# Estimates from a network trained on simulations for possibly hypothetical materials

intermetallic Sr$_2$MgAu (Amm2) / ML-DFT-r2SCAN / real part of the dielectric function at 633 nm: -9.6
intermetallic Mg$_8$Ir$_2$Sn (C2/m) / ML-DFT-r2SCAN / real part of the dielectric function at 633 nm: -6.2
intermetallic Mg$_2$Pd$_5$Rh (I4/mmm) / ML-DFT-r2SCAN / real part of the dielectric function at 633 nm: -9.4
Ca$_3$Mg$_3$SiAu$_2$ (P$\bar{6}$2m) / ML-DFT-r2SCAN / real part of the dielectric function at 633 nm: -5.2
La$_9$Fe$_{11}$Si$_6$C$_6$ (P$\bar{3}$m1) / ML-DFT-r2SCAN / real part of the dielectric function at 633 nm: 4.4
intermetallic Ba$_2$Ag$_6$AuBi (C2/m) / ML-DFT-r2SCAN / real part of the dielectric function at 633 nm: -5.7
intermetallic HfZrFeAu (P4mm) / ML-DFT-r2SCAN / real part of the dielectric function at 633 nm: -0.6
MoRhNi2 (Amm2) / ML-DFT-r2SCAN / real part of the dielectric function at 633 nm: 4.3
CaMo$_6$O$_8$ (calcium molybdenum oxide) (Pnma) / ML-DFT-r2SCAN / real part of the dielectric function at 633 nm: 12.0
intermetallic Sr$_2$MgAu$_7$ (P$\bar{4}$m2) / ML-DFT-r2SCAN / real part of the dielectric function at 633 nm: -8.0
intermetallic Y$_2$Co$_3$ (C2/m) / ML-DFT-r2SCAN / real part of the dielectric function at 633 nm: 1.0
Nb4ZnN3 (P63/mmc) / ML-DFT-r2SCAN / real part of the dielectric function at 633 nm: -1.3
ScNiSi$_2$ (scandium nickel silicide) (Pnma) / ML-DFT-r2SCAN / real part of the dielectric function at 633 nm: 6.7
intermetallic SrMg$_6$Sn$_2$ (P4/mmm) / ML-DFT-r2SCAN / real part of the dielectric function at 633 nm: -11.7
ZnGe$_2$Se$_4$ (P$\bar{4}$2m) / ML-r2SCAN+rVV10 / real part of the dielectric function at 633 nm: 5.9
Ti$_2$Rh$_3$As (titanium rhodium arsenide) (P6$_3$/mmc) / ML-DFT-r2SCAN / real part of the dielectric function at 633 nm: 2.4
LaCoGeO (P4/nmm) / ML-DFT-r2SCAN / real part of the dielectric function at 633 nm: 5.7
Y5Sc25Ni12Rh18 (Cmmm) / ML-DFT-r2SCAN / real part of the dielectric function at 633 nm: -2.8
Ba10In5Si2Ag3Rh5 (P4/nmm) / ML-DFT-r2SCAN / real part of the dielectric function at 633 nm: -1.4
Na$_8$LiS$_8$ (sodium lithium sulfide) (P$\bar{4}$m2) / ML-DFT-r2SCAN / real part of the dielectric function at 633 nm: 1.5
HfTaSi (hafnium tantalum silicide) (P4/mbm) / ML-DFT-r2SCAN / real part of the dielectric function at 633 nm: 3.3
intermetallic MgScFeRh$_8$ (P2) / ML-DFT-r2SCAN / real part of the dielectric function at 633 nm: -17.0
intermetallic Sr$_2$Li$_3$CaMg$_{12}$ (P4/mmm) / ML-DFT-r2SCAN / real part of the dielectric function at 633 nm: -16.6
intermetallic Ba$_3$Tl$_6$In$_4$Ga$_2$ (I4/mmm) / ML-DFT-r2SCAN / real part of the dielectric function at 633 nm: -9.1
Pt$_3$In$_2$S$_2$ (platinum indium sulfide) (R$\bar{3}$m) / ML-DFT-r2SCAN / real part of the dielectric function at 633 nm: 0.6
intermetallic Zn$_5$PdBi (Immm) / ML-DFT-r2SCAN / real part of the dielectric function at 633 nm: -17.3
intermetallic SrIr$_2$CdBi$_2$ (P$\bar{4}$m2) / ML-DFT-r2SCAN / real part of the dielectric function at 633 nm: 0.6
intermetallic Ti$_4$V$_2$Ga$_3$ (C2/m) / ML-DFT-r2SCAN / real part of the dielectric function at 633 nm: 5.9
intermetallic VPd$_{12}$Al$_3$ (P4/mmm) / ML-DFT-r2SCAN / real part of the dielectric function at 633 nm: -9.0
intermetallic ScRhPtCu (Pmmm) / ML-DFT-r2SCAN / real part of the dielectric function at 633 nm: 14.0
NpS$_2$ (neptunium sulfide) (P4/nmm) / ML-DFT-r2SCAN / real part of the dielectric function at 633 nm: 3.7
intermetallic Co$_2$TiIn (Fm$\bar{3}$m) / ML-DFT-r2SCAN / real part of the dielectric function at 633 nm: 14.1